Estimates from a network trained on simulations for possibly hypothetical materials (not first-principles results):

At the ML-r2SCAN+U level, monoclinic NiO₂H in #14 shows an average phonon frequency of 718 cm-1.